Neural-network predictions for real and hypothetical materials (not first-principles results):

formula  space group  method  interband contribution to ε_2 at 1 eV
RhCaSi3  Cmcm  ML-r2SCAN  42.0